Calculated results with some random noise added

{"compound": "monoclinic hafnia", "space_group": "P21/c", "system": "Zr substitutional on Hf paired with a F interstitial", "method": "approximate HSE06", "remark": "the host may rearrange around Zr_Hf–F_i(0); Zr_Hf–F_i can rearrange into a lower defect; the host may rearrange around F_i(0); F_i can rearrange into a lower defect", "complex binding energy (neutral pair from neutral constituents, energy released on pairing) [eV]": -0.2}